# Machine-learning estimates for possibly hypothetical materials

We ran ML-DFT-r2SCAN on the (110) surface of Ga4SiTe4 in I-4 and found that its ionization energy is 5.27 eV.
When monolayer SnS2 on Ag(110) is calculated with ML-r2SCAN+rVV10 with HSE06 band edges (remark: this method failed a lab check), the electron barrier is 0.14 eV.
We ran ML-HSE06 on a learned potential's paths on copper hopping between interstitial positions in La₃CuSiSe₇ in P6₃, #173 (ion charge: 1, path: the easiest) and found that its migration barrier is 0.19 eV.
We ran ML-DFT-r2SCAN on PbIr₂O₆ in Cmmm, #65 and found that its formation energy is -0.92 eV per atom.
We ran ML-r2SCAN+rVV10 on a (0 1 0)-oriented surface of SbTeS₃ in P2₁/m, #11 and found that its work function is 5.03 eV.
We ran ML-r2SCAN+rVV10 with HSE06 band edges on the interface between Pt (111) and rock salt-type CaO (001) and found that its electron barrier is 3.37 eV.
When Sc₂AlSe in P6₃/mmc, #194 is calculated with ML-r2SCAN+rVV10, the formation energy is -1.05 eV per atom.
We ran ML-DFT-PBEsol on MgZr₂C in R3m, #160 and found that its shear modulus is 43.5 GPa.
When the AlₓGa₁₋ₓN (x = 0.75)/InₓGa₁₋ₓN (x = 0.125) heterojunction, strained to Al₀.₃₇₅Ga₀.₆₂₅N (0001) is calculated with ML-HSE06 + spin-orbit coupling (remark: this method failed a lab check), the hole barrier from the first layer into the second is -0.72 eV.
When Mn₆H₁₆I₂N₂Sn in C2/c, #15 is calculated with ML-r2SCAN+rVV10, the electron effective mass is 2.23 electron masses.
We ran ML-r2SCAN+rVV10 on SbO₄ in Imm2, #44 and found that its electron effective mass is 3.0 electron masses.
We ran ML-DD-RSH-CAM on O vacancy in Hf10SnO21 in P-1 (remark: further charges may be stable) and found that its transition level above valence band (+1/0) is 2.72 eV.
When amorphous As37Te63 is calculated with an ML model of a learned potential, the density is 5.49 g/cm³.
We ran ML-r2SCAN with hybrid band edges on the a-Sc₂Zr₂O₇/4H-SiC heterojunction (remark: a learned potential made the glass; this method failed a lab check) and found that its electron barrier is 0.42 eV.
We ran ML-r2SCAN+rVV10 with HSE06 band edges on Pnma Co2Si(001) on Fddd InOF(100) (remark: this method failed a lab check) and found that its electron barrier is -0.24 eV.
When Al₄ZnCdSe₈ in P1, #1 is calculated with ML-r2SCAN+rVV10, the static dielectric constant is 8.5.